Estimated by a model fitted to DFT

[estimated r²SCAN+rVV10] LiNbO3(11-20) [R3c] on top of SnSe2(0001) [P-3m1]: work of separation = 0.23 J/m²
[estimated r²SCAN+rVV10] Pd(110) [Fm-3m] on top of YNiSb(110) [F-43m] (remark: this method failed a lab check: work of separation): work of separation = 3.19 J/m²
[estimated r²SCAN+rVV10] BiO2(100) [C2/c] on top of WSe2(0001) [P6_3/mmc]: work of separation = 0.27 J/m²
[estimated r²SCAN+rVV10] NbAs(001) [I4_1md] on top of Sn2S3(101) [Pnma] (remark: this method failed a lab check: work of separation): work of separation = 2.36 J/m²